Estimated by a model fitted to DFT

| formula | space group | case | functional | remark | result |
|---|---|---|---|---|---|
| diamond cubic elemental silicon | - | (Zn_Si–K_i) defect complex | ML-predicted hybrid DFT (HSE06) | shallow levels aren't counted | acceptor ionization energy (-/0) 0.33 eV |
| zinc-blende ZnTe | F-43m | interstitial Pd (Pd_i) diffusion, charge state 0 | ML-estimated DFT (r2SCAN) | - | migration barrier 0.39 eV |
| rutile titanium(IV) oxide | - | (Ca_Ti–Li_Ti) defect complex | surrogate hybrid DFT (HSE06) | - | pairing energy for Ca_Ti[0] + Li_Ti[-] + h⁺ -> (Ca_Ti–Li_Ti)[0] (positive means attraction) 1.01 eV |
| 4H-carborundum | P63mc | interstitial Ca (Ca_i) diffusion, charge state +2 | ML-predicted DFT (r2SCAN) | - | migration barrier 2.33 eV |
| α-gallium mononitride | - | (Cl_N–Re_Ga) defect complex | ML-predicted hybrid DFT (HSE06) | shallow levels aren't counted | transition level ε(+/2+) measured from the VBM 1.8 eV |
| beta-trisilicon tetranitride | P63/m | (Mg_Si–Be_i) defect complex | estimated hybrid DFT (HSE06) | shallow levels aren't counted | transition level ε(0/+) measured from the VBM 0.24 eV |
| quartz (silicon(IV) oxide) | P3221 | (Cd_Si–K_i) defect complex | estimated hybrid DFT (HSE06) | - | pairing energy for Cd_Si[2-] + K_i[+] -> (Cd_Si–K_i)[-] (positive means attraction) 2.57 eV |
| monoclinic gallium sesquioxide | - | (Cd_Ga–Ga_i) defect complex | ML-estimated hybrid DFT (HSE06) | - | pairing energy for neutral pair from neutral constituents (positive means attraction) 4.02 eV |
| diamond-cubic germanium | Fd-3m | (Zn_Ge–O_i) defect complex | ML-hybrid DFT (HSE06) | shallow levels aren't counted | acceptor ionization energy (-/0) 0.08 eV |
| h-BN | P63/mmc | C on B's site next to Ni on B's site | ML-predicted hybrid DFT (HSE06) | shallow levels aren't counted | acceptor ionization energy (-/0) 3.74 eV |
| zinc-blende ZnSe | F-43m | interstitial Mo (Mo_i) diffusion, charge state +2 | estimated DFT (r2SCAN) | - | migration barrier 0.95 eV |
| tetragonal strontium titanium trioxide | I4/mcm | (P_Sr–Ni_i) defect complex | ML-predicted hybrid DFT (HSE06) | - | pairing energy for P_Sr[-] + Ni_i[0] -> (P_Sr–Ni_i)[-] (positive means attraction) 1.37 eV |
| wurtzite ZnO | P63mc | Ga on Zn's site next to interstitial F | surrogate hybrid DFT (HSE06) | shallow levels aren't counted | transition level ε(0/+) measured from the VBM 0.03 eV |
| zircon-type hafnium(IV) silicate | - | (Ba_Si–V_Si) defect complex | ML-estimated hybrid DFT (HSE06) | shallow levels aren't counted | acceptor ionization energy (-/0) 2.52 eV |
| Si2N2O | Cmc21 | Sn migration by the interstitial mechanism, orthorhombic, charge +2 | estimated hybrid DFT (HSE06) | - | migration barrier 1.08 eV |
| cubic cadmium(II) telluride | - | (I_Te–Mn_i) defect complex | ML-hybrid DFT (HSE06) | shallow levels aren't counted | transition level ε(0/+) measured from the VBM 1.41 eV |
| diamond-cubic carbon | Fd-3m | vacancy-assisted diffusion of substitutional Li on C sites, charge state -3 | surrogate hybrid DFT (HSE06) | - | migration barrier 7.36 eV |
| theta-aluminum(III) oxide | - | (Te_O–Cu_i) defect complex | ML-hybrid DFT (HSE06) | - | pairing energy for Fermi energy at the conduction band edge (positive means attraction) 0.99 eV |
| hexagonal lanthanum sesquioxide | P-3m1 | (Be_La–Cu_i) defect complex | surrogate hybrid DFT (HSE06) | - | pairing energy for Be_La[0] + Cu_i[2+] -> (Be_La–Cu_i)[2+] (positive means attraction) 1.22 eV |
| CuAu-I ordered InGaAs2 | - | (P_In–Si_In) defect complex, long-range-ordered alloy | ML-hybrid DFT (HSE06) | - | pairing energy for Fermi energy at the valence band edge (positive means attraction) -0.46 eV |
| HfZrO4 | Pc | Ge on Hf's site next to Mg on Zr's site, an ordered alloy | ML-hybrid DFT (HSE06) | - | pairing energy for Ge_Hf[0] + Mg_Zr[2-] -> (Ge_Hf–Mg_Zr)[2-] (positive means attraction) 0.27 eV |
| alpha-quartz GeO2 | P3121 | Zr on Ge's site next to interstitial Be | ML-hybrid DFT (HSE06) | - | pairing energy for Zr_Ge[0] + Be_i[0] -> (Zr_Ge–Be_i)[0] (positive means attraction) 0.54 eV |
| cubic boron monoarsenide | - | (Mn_B–W_B) defect complex | surrogate hybrid DFT (HSE06) | - | pairing energy for neutral pair from neutral constituents (positive means attraction) 0.33 eV |
| MgO | Fm-3m | Al on Mg's site next to interstitial Be | ML-estimated hybrid DFT (HSE06) | - | pairing energy for Fermi energy at mid-gap (positive means attraction) -0.71 eV |